Estimated by a model fitted to DFT

Formula; Functional; Remark; W_sep [J/m²]
Li₂CeN₂(0001) (P3̄m1)/NaI(100) (Fm3̄m) interface; surrogate r²SCAN+rVV10; -; 0.27
Fe₃Al₂Si₄(010) (Cmcm)/Nb₃Se₄(101̄0) (P6₃/m) interface; surrogate r²SCAN+rVV10; -; 2.08
LiPb(112̄0) (R3̄m)/BaO₂(001) (I4/mmm) interface; surrogate r²SCAN+rVV10; this method failed a lab check: work of separation; 0.56
NbTe₄(100) (P4/mcc)/Nb₄O₅(100) (P4₂/nmc) interface; surrogate r²SCAN+rVV10; -; 1.95
Co(101̄1) (P6₃/mmc)/YIr₂(111) (Fd3̄m) interface; surrogate r²SCAN+rVV10; -; 3.58
YCu₅(112̄1) (P6/mmm)/Te(101̄0) (P3₁21) interface; surrogate r²SCAN+rVV10; this method failed a lab check: work of separation; 1.89
P63/mcm Ti5Si3(0001) on I41/a CaZnF4(112); surrogate r²SCAN+rVV10; this method failed a lab check: work of separation; 1.63
Pt₅Se₄(001) (P2₁/c)/BiPO₄(101̄0) (P3₁21) interface; surrogate r²SCAN+rVV10; this method failed a lab check: work of separation; 0.46
NbRu(101) (P4/mmm)/CaSnO₃(010) (Pnma) interface; surrogate r²SCAN+rVV10; this method failed a lab check: work of separation; 3.35
Au(111) (Fm3̄m)/ScAlO₃(100) (Pnma) interface; surrogate r²SCAN+rVV10; this method failed a lab check: work of separation; 0.86
I41md NbAs(001) on Pnma Ni2Si(101); surrogate r²SCAN+rVV10; -; 4.47
NdZn(110) (Pm3̄m)/CaCd₂As₂(0001) (P3̄m1) interface; surrogate r²SCAN+rVV10; this method failed a lab check: work of separation; 1.5